crystal & space group & theory & remark & result \\
\hline
film of Au(111) on VFeSb(110) & - & ML-r2SCAN+rVV10 with HSE06 band edges & this method failed a lab check & electron injection barrier 0.70 eV \\
CrSiV$_2$ & P4$_2$/mmc & ML-r2SCAN & - & B$_0$ 201 GPa \\